Machine-learning estimates, not calculations

tetragonal NbAs (001) deposited on rhombohedral SrZrN2 (10-14) by ML-estimated r2SCAN+rVV10 (remark: this method failed a lab check: work of separation) → interface separation energy 3.63 J/m^2
cubic SrTl (110) deposited on trigonal Ce2N2Se (01-11) by ML-estimated r2SCAN+rVV10 (remark: this method failed a lab check: work of separation) → interface separation energy 1.1 J/m^2
Au(001) on Ti-ended CaTiO3(010) (orthorhombic perovskite structure) by ML-estimated r2SCAN+rVV10 (remark: this method failed a lab check: a work of adhesion's change between two substrates) → work of interfacial separation per unit area 0.86 J/m^2
cubic Pd3Sn (110) deposited on cubic Ca (110) by ML-estimated r2SCAN+rVV10 → interface separation energy 3.32 J/m^2
4H-CdBr2 (0001) deposited on rhombohedral NaYS2 (0001) by ML-estimated r2SCAN+rVV10 → interface separation energy 0.31 J/m^2
P-62m SrP(10-10) on P-43m Cu3TaTe4(110) by ML-estimated r2SCAN+rVV10 → interface separation energy 1.28 J/m^2
orthorhombic Sr3Sn2O7 (100) deposited on spinel ZnCr2O4 (100) by ML-estimated r2SCAN+rVV10 → interface separation energy 1.65 J/m^2
tetragonal Ta5Si3 (101) deposited on cubic BeSe (110) by ML-estimated r2SCAN+rVV10 (remark: this method failed a lab check: work of separation) → interface separation energy 1.33 J/m^2
monoclinic Y2Si2O7 (110) deposited on cubic MgS (100) by ML-estimated r2SCAN+rVV10 → interface separation energy 0.8 J/m^2
rhombohedral AlF3 (0001) deposited on rhombohedral NaBiO3 (0001) by ML-estimated r2SCAN+rVV10 → interface separation energy 0.36 J/m^2
P4/mmm PdHg(101) on Fm-3m NiO(100) by ML-estimated r2SCAN+rVV10 (remark: this method failed a lab check: work of separation) → interface separation energy 1.08 J/m^2
hexagonal V2AlC (0001) deposited on rhombohedral AlF3 (10-11) by ML-estimated r2SCAN+rVV10 (remark: this method failed a lab check: work of separation) → interface separation energy 1.53 J/m^2
rhombohedral CrGeTe3 (0001) deposited on cubic BeS (111)A by ML-estimated r2SCAN+rVV10 → interface separation energy 0.36 J/m^2
I4/mmm Rb2HgO2(001) on P213 RuSi(100) by ML-estimated r2SCAN+rVV10 → interface separation energy 0.37 J/m^2
Pm-3m CuAu3(111) on Fm-3m Ag(100) by ML-estimated r2SCAN+rVV10 → interface separation energy 2.32 J/m^2
I4/mmm Pa(110) on P212121 BaSiO3(001) by ML-estimated r2SCAN+rVV10 (remark: this method failed a lab check: work of separation) → interface separation energy 1.35 J/m^2